Machine-learning estimates, not calculations

Compound & Space group & Case & Functional & Remark & Result \\
\hline
zinc-blende GaAs & F-43m & Nb on Ga's site next to Zn on Ga's site & estimated HSE06 hybrid DFT & shallow levels aren't counted & E(0/−) - E$_{VBM}$ 1.01 eV \\
low quartz (SiO$_{2}$) & - & Si vacancy defect next to interstitial K (Vac$_\text{Si}$–K$_\text{i}$) & surrogate HSE06 hybrid DFT & shallow levels aren't counted & E(2−/3−) - E$_{VBM}$ 5.34 eV \\
ordered Hf$_{0.5}$Zr$_{0.5}$O$_{2}$ & Pc & La on the Zr site next to Na on the Hf site (La$_\text{Zr}$–Na$_\text{Hf}$), long-range-ordered alloy & estimated HSE06 hybrid DFT & shallow levels aren't counted & E(2+/+) - E$_{VBM}$ 0.53 eV \\
wurtzite GaN & - & interstitial F next to interstitial Ni (F$_\text{i}$–Ni$_\text{i}$) & ML-predicted HSE06 hybrid DFT & shallow levels aren't counted & E(0/−) - E$_{VBM}$ 2.36 eV \\
Si-I & - & Bi on a lattice site next to Cl on a lattice site (Bi$_\text{Si}$–Cl$_\text{Si}$) & ML-HSE06 hybrid DFT & shallow levels aren't counted & E(2+/+) - E$_{VBM}$ 0.53 eV \\
cubic CeO2 & - & Cu on Ce's site next to Cu on Ce's site & ML-HSE06 hybrid DFT & shallow levels aren't counted & E(−/2−) - E$_{VBM}$ 0.96 eV \\
monoclinic HfO2 & P21/c & La on Hf's site next to interstitial O & ML-predicted HSE06 hybrid DFT & shallow levels aren't counted & E(0/−) - E$_{VBM}$ 1.26 eV \\
rocksalt MgO & - & Te on the O site next to interstitial Cl (Te$_\text{O}$–Cl$_\text{i}$) & estimated HSE06 hybrid DFT & shallow levels aren't counted & E(2+/+) - E$_{VBM}$ 1.24 eV \\
Si2N2O & Cmc21 & Y on Si's site next to interstitial Cl & ML-predicted HSE06 hybrid DFT & shallow levels aren't counted & E(0/−) - E$_{VBM}$ 3.04 eV \\
cubic Y$_{2}$O$_{3}$ & - & Ba on the Y site next to Ba on the Y site (Ba$_\text{Y}$–Ba$_\text{Y}$) & estimated HSE06 hybrid DFT & shallow levels aren't counted & E(0/−) - E$_{VBM}$ 1.08 eV \\
beta-Ga$_{2}$O$_{3}$ & C2/m & Cd on the Ga site next to Mn on the Ga site (Cd$_\text{Ga}$–Mn$_\text{Ga}$) & surrogate HSE06 hybrid DFT & shallow levels aren't counted & E(−/2−) - E$_{VBM}$ 3.3 eV \\
zincblende CdTe & F$\bar{4}$3m & I on the Te site next to Si on the Cd site (I$_\text{Te}$–Si$_\text{Cd}$) & ML-HSE06 hybrid DFT & shallow levels aren't counted & E(3+/+) - E$_{VBM}$ 0.69 eV \\